Ge/Si0.53125Ge0.46875 on ZnS0.4Te0.6(110); ML-HSE06+SOC (remark: this method failed a lab check); hole barrier from Ge into Si$_{0.53125}$Ge$_{0.46875}$ 0.31 eV
Sb (0001) deposited on LaGaO$_3$ (010); ML-r2SCAN+rVV10 (remark: this method failed a lab check); W$_{sep}$ 1.15 J/m²